Surrogate-model predictions for materials that may not exist:

At the ML-r2SCAN+rVV10 level, Y₈FAs₃Te₄ (R3̄m, No. 166) shows a plasma frequency of 2.91 eV.
At the ML-DFT (PBEsol) level, La₁₃Zn₇BiPt₇O₁₉ (P4mm, No. 99) shows a compression modulus of 118 GPa.
At the ML-r2SCAN meta-GGA level, Hf8Ti8AlGaSb4 (I4/mmm) shows a plasma frequency of 2.40 eV.
According to ML-r2SCAN with HSE06's shift, La₀.₅₂Al₀.₁₈Si₀.₁₆Hf₀.₁₄Ox glass (remark: a learned potential made the glass; this method failed a lab check) has an estimated Tauc optical gap of 5.72 eV.
According to ML-r2SCAN+rVV10 with HSE06 band edges, the CoPt(100) (P4/mmm)/Sb₂Se₃(100) (Pnma) interface (remark: this method failed a lab check) has a barrier height ΦBn of 0.71 eV.
According to ML-r2SCAN+rVV10, CoAl(110) on WSi2(001) (molybdenum disilicide structure) (remark: this method failed a lab check) has a work of separation of 3.75 J/m^2.
According to ML-r2SCAN+rVV10 with HSE06 band edges, a F-for-O substitution (FO) in PbNb₂O₆ (R3m, No. 160) (in the growth that favours it most) (remark: further charges may be stable) has a defect formation enthalpy with the Fermi energy at midgap of -0.57 eV.
At the ML-r2SCAN and r2SCAN+rVV10 level, La₃AgSnSe₇ (P6₃, No. 173) shows a static dielectric constant κ of 17.0.
According to ML-r2SCAN meta-GGA, CuTi on amorphous ZrO2 (remark: a learned potential made the glass) has a work per unit area to separate the interface without relaxation of 3.74 J/m^2.
At the ML-r2SCAN with HSE06 band edges level, a C-for-O substitution (CO) in ZnSnO₃ (R3c, No. 161) (remark: further charges may be stable) shows an acceptor ionization energy (0/-) of 2.87 eV.
According to ML-r2SCAN meta-GGA, CaLaSmMg2Si4 (Pmc21) has a ρ(300 K) of 58 μΩ-cm.
According to ML-r2SCAN meta-GGA, Na₆Ba₃Zr₂₆N₃₉ (P1, No. 1) has a plasma frequency of 0.92 eV.